ML-r²SCAN gives the lanthanum palladium phosphide LaPd6P4 (space group P-6m2) a plasma energy ħω_p of 3.34 eV.
ML-r²SCAN gives the lanthanum rhodium zinc boride LaRh2Zn2B (space group P4/mmm) a plasma energy ħω_p of 3.12 eV.
ML-r²SCAN gives the hafnium silicide Hf5Si (space group R-3) a plasma energy ħω_p of 2.33 eV.
ML-r²SCAN predicts that intermetallic Zr3Y7 (space group C2/m) has a plasma energy ħω_p of 2.04 eV.
ML-r²SCAN predicts that SnAgZn3Mg3Sr2 (space group P-4m2) has a plasma energy ħω_p of 4.68 eV.
ML-r²SCAN predicts that the sodium technetium arsenide NaTc3As2 (space group P6/mmm) has a plasma energy ħω_p of 3.61 eV.
ML-r2SCAN, from the Fermi surface predicts that ScPt4C3 (space group P4/mmm) has an average unscreened plasma frequency of 4.81 eV.
ML-r2SCAN+U gives the barium nickel ruthenium oxide Ba2NiRuO6 (space group Fm-3m) a plasma energy ħω_p of 1.32 eV.